* V3Hf on amorphous Al2O3: ML-r2SCAN (remark: a learned potential made the glass; this method failed a lab check) gate electrode EWF 3.7 eV
* Lu in contact with a-HfO2, interfacial oxygen 4.5 nm⁻²: ML-r2SCAN (remark: a learned potential made the glass; this method failed a lab check) gate electrode EWF 3.4 eV